Estimates, from a fitted model

For each compound: ML-estimated band-gap energy [electron volts]; ML-estimated heat of formation [eV/atom]; ML-estimated Young's modulus [GPa]; ML-estimated linear expansion coefficient [10⁻⁶/K]
V₃Co₀.₉₈Ni₀.₀₂S₆, 0.34 -1.00 120 14.2
CuIn₂S₄, 1.09 -0.64 63 11.0
Bi₃Cl₀.₉₅F₀.₀₅O₄, 2.87 -1.31 56 16.7
RbInTe₂O₆ [Pnma], 3.93 -1.51 55 19.2
Cu₂Se₃O₈, 2.89 -0.90 53 16.2
CsTb₉Cd₄S₁₈, 2.38 -1.93 65 8.9
FeHO₁.₂S₀.₈, 1.72 -1.02 54 13.1
PdAu₀.₇₅Br₀.₂₅F₅ [P1̄], 1.84 -1.15 31 23.0